* ZnInMoF₆ (space group P312): ML-r²SCAN+U+rVV10 hole effective mass 1.93 m₀
* Li₂B₃ON₃ (space group Pmm2), silicon-for-oxygen substitution, Δμ at the growth limit of lowest defect ΔHf: ML-r²SCAN with HSE06 band edges (remark: further charges may be stable) energy of defect formation with the Fermi level at the gap centre 5.26 eV
* GaNbO₂ (space group Pm): ML-r²SCAN+rVV10 shear modulus G 63 GPa
* GeTe(11-20) (R3m) deposited on BaZnOS(110) (Cmcm): ML-r²SCAN+rVV10 (remark: this method failed a lab check) work of interfacial separation 0.91 J/m^2
* Ca₃RuAs (space group Cmcm): ML-r²SCAN+rVV10 plasma frequency ωp 2.32 eV
* YSb on AlGaN2(10-10): ML-r²SCAN with HSE06 band edges (remark: this method failed a lab check) n-type barrier height 1.79 eV
* glassy Al₂₂.₂Si₁₀.₇Ti₄.₁O₆₃: an ML model of a learned potential ρ 2.74 g/cm³
* glassy Hf₂₃.₅Si₈.₅Pb₂O₆₆: ML-r²SCAN+rVV10 (remark: a learned potential made the glass) ρ 7.55 g/cm³